Estimates, from a fitted model

For each compound: ML-estimated thermal conductivity [W/(m K)]; ML-estimated formation energy [eV/atom]; ML-estimated atomic volume [Å³/atom]; ML-estimated bulk modulus [GPa]; ML-estimated Hill shear modulus [GPa]
YbZn2Bi2: 1.92 -0.41 27.3 46.0 19.4
YbSb2Al2 [P-3m1]: 3.35 -0.56 27.4 50 28.2
SnS0.07Se0.93 [Pnma]: 1.24 -0.45 26.6 33.4 19.2
Nb4SiS4: 3.45 -1.10 17.84 121 64
ErAs5O14: 3.30 -1.79 13.34 66 36.5
EuNiP: 9.9 -1.13 18.59 83 47.4
EuBrTe [#129]: 2.04 -1.81 31.1 32.3 14.9
SmTlS2: 1.20 -1.65 26.7 45.9 25.0